Estimates, from a fitted model

# ML-estimated enthalpy of formation [eV atom⁻¹]; ML-estimated Young modulus [GPa]
EuKMo2Se8, -0.82, 27
Bi4O8Ti, -1.70, 100
Ga3LuNbO16Sb3, -2.27, 220
V2RhC, -0.52, 290
RhTi3, -0.50, 56
Ag6P4S9, -0.28, 36
Fe2Mg3S14Y6, -1.91, 80
CIP, 0.63, 14
GaP2Y, -1.02, 80
Co2Ni, -0.03, 220
Rb2CoO2, -1.39, 32
Sb2Te5Ti3, -0.69, 100
AlIO, -2.20, 46
Na5As2, -0.54, 35
H24MnO18Sb2, -1.16, 41
Cl7GaSe, -0.83, 13